formula  symmetry  method  phonon-limited resistivity at 300 K [μΩ cm]
Sc3S4  Cmmm, No. 65  ML-r2SCAN  22.6